Surrogate-model predictions

Compound & Symmetry & Case & Theory & Result \\
\hline
monoclinic zirconia & - & Na interstitial adjacent to an Al-for-Zr substitution & ML-estimated HSE06 & Eb (Al(Zr)^0 + Na(i)^+1 → (Al(Zr)-Na(i))^+1, energy released on pairing) 0.77 eV \\
cubic Sc2O3 & Ia-3 & C on O's site next to interstitial H & estimated HSE06 & Eb (C(O)^0 + H(i)^+1 → (C(O)-H(i))^+1, energy released on pairing) 1.61 eV \\
Si2N2O & Cmc21 & Cd on Si's site next to F on N's site & estimated HSE06 & Eb (Cd(Si)^-2 + F(N)^+2 → (Cd(Si)-F(N))^0, energy released on pairing) 3.9 eV \\
beta-gallium oxide & - & Zn-for-Ga substitution adjacent to a W-for-Ga substitution & ML-HSE06 & Eb (neutral pair from neutral constituents, energy released on pairing) 3.06 eV \\
B1 magnesium oxide & - & Sn-for-Mg substitution adjacent to a C-for-O substitution & ML-predicted HSE06 & Eb (C(O)^-2 + Sn(Mg)^0 → (C(O)-Sn(Mg))^-2, energy released on pairing) 1.37 eV \\
sapphire (alumina) & - & Fe-for-Al substitution adjacent to a C-for-O substitution & ML-estimated HSE06 & Eb (C(O)^-2 + Fe(Al)^-1 → (C(O)-Fe(Al))^-3, energy released on pairing) -0.31 eV \\
m-hafnium oxide & - & F interstitial adjacent to a Si-for-O substitution & ML-estimated HSE06 & Eb (Si(O)^-2 + F(i)^-1 → (Si(O)-F(i))^-3, energy released on pairing) 0.22 eV \\
tetragonal SrTiO3 & I4/mcm & interstitial Cl next to interstitial Sr & surrogate HSE06 & Eb (Fermi level in the middle of the gap, energy released on pairing) 0.11 eV \\